Crystal & Method & Remark & Elastic modulus [GPa] \\
\hline
non-crystalline As$_{27}$Sb$_{21}$Se$_{52}$ & ML-r2SCAN+rVV10 & a learned potential made the glass & 17.7 \\
non-crystalline Ta$_{0.73}$Si$_{0.14}$La$_{0.09}$Hf$_{0.04}$O$_{2.32}$ & ML-r2SCAN+rVV10 & a learned potential made the glass & 85 \\
non-crystalline Ta$_{0.45}$Y$_{0.28}$Al$_{0.27}$O$_{1.95}$ & ML-r2SCAN+rVV10 & a learned potential made the glass & 110 \\
a-Ni$_{0.7}$Nb$_{0.3}$ & ML-DFT (r2SCAN) & a learned potential made the glass; the modulus is about 15% above a fully relaxed glass's & 137 \\